Task: estimate the ML-r2SCAN+rVV10 with HSE06 band edges result for a film of hexagonal LiPd (10-11) on β-ZrMo2O8 (001) (remark: this method failed a lab check).
Answer: ΦBp 3.95 eV

Task: estimate the ML-r2SCAN+rVV10 with HSE06 band edges result for a film of orthorhombic ZrPtGe (001) on tetragonal strontium hydride bromide (001) (remark: this method failed a lab check).
Answer: ΦBp 3.10 eV

Task: estimate the ML-r2SCAN+rVV10 with HSE06 band edges result for a film of fcc gold (111) on monoclinic NdCuS2 (110) (remark: this method failed a lab check; 4f levels left out).
Answer: ΦBp 0.91 eV

Q: What does ML-r2SCAN+rVV10 with HSE06 band edges give for a film of β′-TaRu (101) on rock-salt lithium fluoride (100) (remark: this method failed a lab check)?
A: The ΦBp is 6.76 eV.

Q: What does ML-r2SCAN+rVV10 with HSE06 band edges give for a film of fcc silver (111) on cubic rubidium sulfide (110) (remark: this method failed a lab check)?
A: The ΦBp is 2.06 eV.

Task: estimate the ML-r2SCAN+rVV10 with HSE06 band edges result for a film of tetragonal tungsten disilicide (001) on olivine-type beryllium aluminate (010) (remark: this method failed a lab check).
Answer: ΦBp 5.12 eV

Task: estimate the ML-r2SCAN+rVV10 with HSE06 band edges result for a film of titanium disilicide (010) (Cmcm) on trigonal CaCd2As2 (0001) (remark: this method failed a lab check).
Answer: ΦBp 0.56 eV

Q: What does ML-r2SCAN+rVV10 with HSE06 band edges give for a film of cubic TiW (100) [bcc (100)] on rhombohedral LaCuO2 (01-12) (remark: this method failed a lab check)?
A: The ΦBp is 2.74 eV.

Task: estimate the ML-r2SCAN+rVV10 with HSE06 band edges result for a film of cubic TiIr3 (100) on hexagonal gallium(II) sulfide (0001) (remark: this method failed a lab check).
Answer: ΦBp 1.52 eV

Task: estimate the ML-r2SCAN+rVV10 with HSE06 band edges result for a film of tetragonal molybdenum disilicide (001) on tetragonal copper gallium sulfide (103) (remark: this method failed a lab check).
Answer: ΦBp 1.03 eV

Q: What does ML-r2SCAN+rVV10 with HSE06 band edges give for a film of cubic cobalt monosilicide (100) on rhombohedral molybdenum disulfide (0001) (remark: this method failed a lab check)?
A: The ΦBp is 0.87 eV.

Task: estimate the ML-r2SCAN+rVV10 with HSE06 band edges result for Fm-3m CoSi2(111) on I4mm BaSrTi2O6(110) [perovskite (100)] (remark: this method failed a lab check).
Answer: ΦBp 3.06 eV